Estimated by a model fitted to DFT

Task: estimate the surrogate r2SCAN+rVV10 result for CoSi (110) on a LuPO4 (100) substrate (remark: this method failed a lab check: work of separation).
Answer: work of separation 0.71 J/m²

Q: What does surrogate r2SCAN+rVV10 give for Pd (111) on a BaTiF6 (01-12) substrate (remark: this method failed a lab check: work of separation)?
A: The work of separation is 0.48 J/m².

Task: estimate the surrogate r2SCAN+rVV10 result for K (111) on a Sb (0001) substrate.
Answer: work of separation 0.72 J/m²

Q: What does surrogate r2SCAN+rVV10 give for Ag (111) on a ZnTe (110) substrate (remark: this method failed a lab check: work of separation)?
A: The work of separation is 0.78 J/m².

Task: estimate the surrogate r2SCAN+rVV10 result for Fm-3m DyH2(110) on Cmcm FeAl6(100).
Answer: work of separation 1.74 J/m²

Task: estimate the surrogate r2SCAN+rVV10 result for Fm-3m Pt(111) on Fm-3m NiSi2(110).
Answer: work of separation 3.87 J/m²

Task: estimate the surrogate r2SCAN+rVV10 result for HoS (100) on a NaCl (100) substrate (remark: this method failed a lab check: work of separation).
Answer: work of separation 0.87 J/m²

Task: estimate the surrogate r2SCAN+rVV10 result for Pm-3m BaNbO3(100) on I-4 Ni3P(110).
Answer: work of separation 1.95 J/m²

Q: What does surrogate r2SCAN+rVV10 give for Ni3S2 (10-11) on a Rb2SnCl6 (110) substrate (remark: this method failed a lab check: work of separation)?
A: The work of separation is 0.32 J/m².

Q: What does surrogate r2SCAN+rVV10 give for P-3m1 TiTe2(0001) on Im-3m Na(110)?
A: The work of separation is 1.04 J/m².

Q: What does surrogate r2SCAN+rVV10 give for Sc2O2S (0001) on a Cs2GeF6 (111) substrate?
A: The work of separation is 0.23 J/m².

Q: What does surrogate r2SCAN+rVV10 give for AlB2 (0001) on a hexagonal YSi2 (11-20) substrate?
A: The work of separation is 1.76 J/m².